Calculated results with some random noise added

Calculations on the hydrogen–carbon complex (H<sub>i</sub>–C<sub>O</sub>) in ordered Hf<sub>0.5</sub>Zr<sub>0.5</sub>O<sub>2</sub> [Pc] (an ordered alloy) with approximate HSE06 yield an E<sub>bind</sub> (positive = bound) for C<sub>O</sub><sup>2-</sup> + H<sub>i</sub><sup>+</sup> ⇌ (C<sub>O</sub>-H<sub>i</sub>)<sup>-</sup> of 1.5 eV.

Calculations on interstitial hafnium (Hf<sub>i</sub>) diffusion in corundum Al<sub>2</sub>O<sub>3</sub> (q=+2) with approximate r2SCAN yield a [0 0 1] migration barrier of 3 eV.

Calculations on the indium–barium complex (In<sub>Hf</sub>–Ba<sub>Hf</sub>) in monoclinic HfO<sub>2</sub> with approximate HSE06 (remark: the host may rearrange around Ba_Hf–In_Hf(0); the host may rearrange around Ba_Hf–In_Hf(-1)) yield a (0/−) defect level below the bottom of the conduction band of 4.93 eV.

With approximate HSE06, we obtain for the vacancy–gallium complex (V<sub>Al</sub>–Ga<sub>Al</sub>) in wurtzite AlN [P6<sub>3</sub>mc] (remark: Ga_Al–v_Al can rearrange into a lower defect) a (0/−) defect level above the top of the valence band of 1.65 eV.

With approximate HSE06, we obtain for the calcium–aluminum complex (Ca<sub>Ga</sub>–Al<sub>Ga</sub>) in alpha-GaN an E<sub>bind</sub> (positive = bound) for Fermi energy at the valence band edge of 0.01 eV.

With approximate HSE06, we obtain for the germanium–boron complex (Ge<sub>Si</sub>–B<sub>Si</sub>) in alpha-quartz SiO<sub>2</sub> [P3<sub>2</sub>21] (remark: the host may rearrange around B_Si–Ge_Si(-3); some electrons of B_Si–Ge_Si(-3) may be the host's own; B_Si–Ge_Si(-3) may not be converged) an E<sub>bind</sub> (positive = bound) for Fermi energy at the conduction band edge of 0.97 eV.

Calculations on the selenium–sulfur complex (Se<sub>Si</sub>–S<sub>Si</sub>) in diamond cubic Si with approximate HSE06 yield a (+/0) defect level above the top of the valence band of 1.05 eV.

Calculations on the sulfur–boron complex (S<sub>C</sub>–B<sub>Si</sub>) in 4H-SiC with approximate HSE06 yield an E<sub>bind</sub> (positive = bound) for B<sub>Si</sub><sup>-</sup> + S<sub>C</sub><sup>2+</sup> ⇌ (B<sub>Si</sub>-S<sub>C</sub>)<sup>+</sup> of 2.56 eV.